Surrogate-model predictions

alpha-quartz SiO2 (space group P3221), Sr in place of one Si atom beside C substituting for O by estimated HSE06 (remark: shallow levels aren't counted) -> position of the -2/-3 level above the VBM 6.68 eV
C (space group Fd-3m), P on C's site next to interstitial Na by ML-predicted HSE06 (remark: shallow levels aren't counted) -> position of the +2/+1 level above the VBM 3.24 eV
wurtzite GaN, Y at a Ga site beside P replacing a N atom by ML-estimated HSE06 -> binding energy in the neutral charge state -0.44 eV
HfO2 (space group Pca21), Nb occupying one Hf site next to one Al atom in place of a host Hf atom by ML-predicted HSE06 -> binding energy (positive if they attract) (Al_Hf(0) + Nb_Hf(+1) → Al_Hf–Nb_Hf(+1)) 0.26 eV